According to ML-DFT-r2SCAN, the interchange of one B atom and one Pt atom in Y$_3$Pt$_{13}$B$_2$ (space group No. 91) (charge: 0) has a formation energy of a pair of neighbouring anti-site defects of 2.92 eV.
According to ML-r²SCAN+rVV10, a cobalt disilicide (110) contact to 1L-BiOCl has a work of separation without relaxation of 0.27 J/m2.
At the ML-DFT-r2SCAN level, ordered Ta$_{0.5}$Nb$_{1.5}$Sb (space group No. 12) shows a bulk elastic modulus of 151 GPa.
At the ML-r²SCAN+rVV10 with HSE06 band edges level, a Li-for-Mg substitution (Li$_{Mg}$) in ordered Mg$_{0.5}$Cd$_{0.25}$Zn$_{0.25}$Se (space group No. 121) (under the most favorable growth conditions for the defect) (remark: further charges may be stable) shows a ΔH$_f$ (E$_F$ = E$_{VBM}$ + E$_g$/2) of 0.28 eV.